Estimates, from a fitted model

For each compound: ML-estimated polycrystalline shear modulus [gigapascals]; ML-estimated atomic volume [Å³]; ML-estimated Debye temperature [kelvins]; ML-estimated thermal conductivity κ [W/mK]
Gd2C3 is 65 14.41 400 4.3
LaNi0.9Co0.1Ge is 34.7 20.7 250 2.5
Zr2AlN is 99 16.01 540 28
KSrCl3 is 11.0 30.9 220 1.5
Nd3Cd4Bi4 is 27.0 28.1 180 12
Ba0.42Ni4Sb5.1Sn6.9 is 43.5 22.5 270 21
Mn2Fe2P4Pb3O19 is 38.7 12.87 360 2.0
MnCuPt (space group No. 225) is 59 14.09 290 39
LuSn (space group No. 63) is 40.7 25.4 230 23
Os2PtC is 159 12.45 350 31
Li16.42Si3.6Te0.4 is 21.0 16.21 470 3.0
TiC0.68N0.32 is 204 10.13 930 44
Tm4Fe7Ge6 is 53 16.15 330 5.7
Cl12Cs3K2Mn2Nd is 9.9 30.7 190 0.65
Ce0.95Nd0.05InO3 is 61 14.00 410 3.1
Ag3Sr2 is 16.3 27.7 190 37